Estimates from a network trained on simulations for possibly hypothetical materials (not calculations).

- a-SiO2/a-HfO2 heterostructure with a ternary oxide interlayer of 75 cation% In and 25 cation% Li: ML-r2SCAN (remark: a learned potential made the glass; this method failed a lab check; the HfO2 is largely crystalline) threshold shift -0.423 V
- a-SiO2/a-HfO2 heterostructure with a ternary oxide interlayer of 75 cation% Pr and 25 cation% Rb: ML-r2SCAN (remark: a learned potential made the glass; this method failed a lab check; the HfO2 is largely crystalline) threshold shift -0.989 V
- a-SiO2/a-HfO2 heterostructure with a ternary oxide interlayer of 75 cation% Sr and 25 cation% Zr: ML-r2SCAN (remark: a learned potential made the glass; this method failed a lab check; the HfO2 is largely crystalline) threshold shift -0.946 V
- a-SiO2/a-HfO2 heterostructure with a ternary oxide interlayer of 75 cation% Be and 25 cation% Ti: ML-r2SCAN (remark: a learned potential made the glass; this method failed a lab check; the HfO2 is largely crystalline) threshold shift 0.117 V
- a-SiO2/a-HfO2 heterostructure with a ternary oxide interlayer of 50 cation% Ca and 50 cation% La: ML-r2SCAN (remark: a learned potential made the glass; this method failed a lab check; the HfO2 is largely crystalline) threshold shift -0.789 V
- a-SiO2/a-HfO2 heterostructure with a ternary oxide interlayer of 75 cation% Ge and 25 cation% Sn: ML-r2SCAN (remark: a learned potential made the glass; this method failed a lab check; the HfO2 is largely crystalline) threshold shift -0.081 V
- a-SiO2/a-HfO2 heterostructure with a ternary oxide interlayer of 75 cation% Ba and 25 cation% Sm: ML-r2SCAN (remark: a learned potential made the glass; this method failed a lab check; the HfO2 is largely crystalline) threshold shift -1.187 V
- amorphous SiO2/HfO2 with an oxide layer of 75% Ac and 25% Tl: ML-r2SCAN (remark: a learned potential made the glass; this method failed a lab check; the HfO2 is largely crystalline) threshold shift -0.776 V